These calculated values have been blurred a little, so none is exact

formula	symmetry	case	theory	remark	result
monoclinic zirconia	P21/c	Ge_{Zr}–Mg_{Zr} center	approximate DFT-HSE06	-	binding energy of the complex for E_F at midgap (energy released on pairing) 0.18 eV
4H-silicon carbide	-	Al_{Si}–O_{i} center	approximate DFT-HSE06	-	binding energy of the complex for Al_{Si}^{-} + O_{i}^{2-} -> (Al_{Si}–O_{i})^{3-} (energy released on pairing) -0.62 eV
diamond cubic silicon	-	Se_{Si}–F_{i} center	approximate DFT-HSE06	-	binding energy of the complex for Se_{Si}^{0} + F_{i}^{+} -> (Se_{Si}–F_{i})^{+} (energy released on pairing) 1.67 eV
β-gallium oxide	C2/m	Ge_{Ga}–Zn_{Ga} center	approximate DFT-HSE06	-	binding energy of the complex for neutral defects (energy released on pairing) 3.55 eV
zinc-blende GaP	F-43m	Te on P's site next to a vacancy of Ga	approximate DFT-HSE06	v_Ga can rearrange into a lower defect	binding energy of the complex for Te_{P}^{+} + V_{Ga}^{3-} -> (Te_{P}–V_{Ga})^{2-} (energy released on pairing) 1.88 eV
α-alumina	R-3c	Ga_{Al}–Zr_{Al} center	approximate DFT-HSE06	-	binding energy of the complex for Ga_{Al}^{0} + Zr_{Al}^{-} -> (Ga_{Al}–Zr_{Al})^{-} (energy released on pairing) 1.23 eV
β-silicon nitride	P63/m	O_{N}–O_{i} center	approximate DFT-HSE06	the host may rearrange around O_N(-1); the host may rearrange around O_i(-2)	binding energy of the complex for O_{N}^{-} + O_{i}^{2-} -> (O_{N}–O_{i})^{3-} (energy released on pairing) -0.11 eV
wurtzite GaN	P63mc	Zn on Ga's site next to interstitial H	approximate DFT-HSE06	-	binding energy of the complex for Zn_{Ga}^{-} + H_{i}^{+} -> (Zn_{Ga}–H_{i})^{0} (energy released on pairing) 1.16 eV
monoclinic HfO2	P21/c	F on O's site next to Zr on Hf's site	approximate DFT-HSE06	-	binding energy of the complex for F_{O}^{0} + Zr_{Hf}^{-} -> (F_{O}–Zr_{Hf})^{-} (energy released on pairing) 0.63 eV
antiferrodistortive strontium titanate	-	Sc_{Ti}–V_{Sr} center	approximate DFT-HSE06	sensitive to the host's soft mode; the perfect host can distort, which the reference lacks	binding energy of the complex for Sc_{Ti}^{-} + V_{Sr}^{2-} -> (Sc_{Ti}–V_{Sr})^{3-} (energy released on pairing) -0.06 eV
HfZrO4	Pc	vacancy of O next to interstitial H, an ordered alloy	approximate DFT-HSE06	the atom fills the vacancy	binding energy of the complex for V_{O}^{0} + H_{i}^{+} -> (V_{O}–H_{i})^{+} (energy released on pairing) 2.69 eV
magnesium oxide	Fm-3m	V_{O}–H_{i} center	approximate DFT-HSE06	the atom fills the vacancy	binding energy of the complex for neutral defects (energy released on pairing) 2.67 eV
2H-molybdenum disulfide	P63/mmc	Nb_{Mo}–P_{S} center	approximate DFT-HSE06	-	binding energy of the complex for neutral defects (energy released on pairing) 0.27 eV
rutile titanium dioxide	P42/mnm	Ga_{Ti}–Ga_{Ti} center	approximate DFT-HSE06	sensitive to the host's soft mode; Ga_Ti–Ga_Ti can rearrange into a lower defect	binding energy of the complex for neutral defects (energy released on pairing) 0.32 eV
bixbyite In2O3	Ia-3	N on O's site next to a vacancy of O	approximate DFT-HSE06	-	binding energy of the complex for neutral defects (energy released on pairing) 2.21 eV
2H-aluminum nitride	-	Ga_{Al}–O_{N} center	approximate DFT-HSE06	-	binding energy of the complex for Ga_{Al}^{0} + O_{N}^{-} -> (Ga_{Al}–O_{N})^{-} (energy released on pairing) 1.43 eV